{"compound": "MgB9N", "space_group": "R-3m", "system": "S on N's site", "method": "ML-DD-RSH-CAM", "remark": "further charges may be stable", "donor level (+1/0) above Ev [eV]": 2.48}
{"compound": "RuAl(110) coating on Sn-terminated Zr2SnC(0001) (211 MAX structure)", "method": "ML-r2SCAN+rVV10", "remark": "this method failed a lab check", "ideal work of separation (W_sep) [J/m^2]": 3.18}